Read every value below as a machine-learned estimate of what the stated method would give, not as a calculation or measurement. Some random noise has been added.

Checked the estimated HSE06 pair dissociation energy (energy needed to split the neutral pair into isolated neutral defects) for substitutional Ca on the In site in the first coordination shell of one Te atom in place of a host O atom in bixbyite In2O3 and got 1.37 eV.
Result for monolayer MoS2 containing an added W atom on top of the layer and Li occupying one Mo site as nearest neighbours, estimated HSE06 level, neutral-state binding energy: 5.9 eV.
Method: estimated r2SCAN; property: interface segregation energy; structure: the Ti_i defect at the interface of Si(001) with an overlayer of Ni3Ge (Cu3Au type) (remark: an idealized interface); value: -1.7 eV.
Using estimated HSE06, we find that the binding energy for Re substituting for Hf as a nearest neighbour of an interstitial H atom in monoclinic HfO2 (remark: all defects neutral) is about 4.09 eV.
We report the estimated HSE06 neutral binding energy (referenced to the two isolated neutral defects, positive if pairing is favoured) for the 1NN complex of the vanadium interstitial with Li substituting for Zn in ZnS as 3.81 eV.
For the trapping energy (energy released when the neutral cluster binds one more neutral interstitial) of a complex of one vacancy and three C on adjoining lattice sites in Si (Fd-3m) after capturing the vanadium interstitial, estimated HSE06 yields about 3.55 eV.
The value we adopt for the estimated HSE06 defect binding energy (pair and separate parts all uncharged, positive means bound) of Ga occupying one W site and substitutional Ca on the W site in adjacent positions in the bulk 2H-WS2 lattice is 0.8 eV.
For one Be atom in place of a host N atom paired with a single Cu interstitial at nearest-neighbour distance in orthorhombic Si2N2O, the pair stabilization energy (energy saved by combining two neutral defects into a neutral complex) expected from estimated HSE06 is about 3.24 eV.
Next is NiAl(110) in contact with WB(110) (α-MoB structure) across an interface containing N at an areal density of 2.7 nm^-2 (remark: not checked against measurements), where estimated r2SCAN puts the work of separation (relaxed, with the impurity staying on whichever surface gives the lower energy) at 2.2 J/m2.
In estimated HSE06, the pairwise binding energy associated with GaP (F-43m) with Sb at a site normally held by P sitting right next to interstitial Cl (remark: all defects neutral) is about 0.0 eV.
For calcium hexaboride-type YB6(111) coated with K(110), with 9.7 atoms/nm² of N at the boundary (remark: not checked against measurements), estimated r2SCAN gives the interfacial work of separation as 1.3 J/m2.
Estimated HSE06 pair binding strength (energy by which the neutral pair lies below its separate neutral constituents) for LaAlO3 with one Ag atom in an interstitial position sitting right next to Ti substituting for Al: 0.9 eV.
Within estimated HSE06, the neutral complex binding energy for the first-neighbour pair formed by interstitial Ni and the S interstitial in silicon comes to 1.75 eV.
